About these data: all values are estimated by a machine-learned model of the named method and are neither calculated nor measured. Some random noise has been added.

ML-estimated DFT-HSE06 puts the binding energy (positive if they attract) (between neutral defects) for a N_Si-Cu_Si pair in diamond cubic elemental silicon (Fd-3m) at 1.9 eV.
For the relaxed separation work of a film of Zn(0001) on LiCl(001) with H at 13.3 atoms per nm² at the interface (remark: this method failed a lab check: a work of adhesion's change between two substrates), ML-estimated r²SCAN+rVV10 yields 0.2 J/m2.
Checked the ML-estimated DFT-HSE06 interstitial-to-cluster binding energy for the Au interstitial added to a vacancy whose nearest neighbours include two Ge in diamond cubic Si (Fd-3m) (remark: all defects neutral) and got 5.6 eV.
Result for Sn on Ca's site next to Ti on Ca's site in CaF2 (Fm-3m), ML-estimated DFT-HSE06 level, binding energy Eb (energy cost of separating the pair) for neutral defects: 1.4 eV.
This section concerns an interface holding N at a coverage of 1.25 ML between Na(110) and C54-type TiSi2(001) (remark: not checked against measurements), whose work of separation after relaxation in ML-estimated DFT-r2SCAN is 1.04 J/m2.
The ML-estimated DFT-r2SCAN functional places the best-site segregation energy (interface minus semiconductor interior) for the Sc interstitial at the Si(100) face beneath a layer of CaBi2 (remark: an idealized interface) at about -1.70 eV.
Using ML-estimated DFT-HSE06, we find that the binding energy (positive if they attract) (between neutral defects) for Ge on Cu's site next to interstitial vanadium in Cu2O (Pn-3m) is 0.4 eV.
The ML-estimated DFT-HSE06 result for the sequential binding energy (energy with which the preformed neutral cluster holds one further neutral interstitial) of the Hf_i defect held at the vacancy-dopant cluster ZnV in Ge is 2.8 eV.
In the ML-estimated DFT-HSE06 description of a Se–Pt defect pair (Se_Sb–Ptᵢ) in GaSb, the Eb (isolated defects minus complex) for neutral pair from neutral constituents is 0.2 eV.
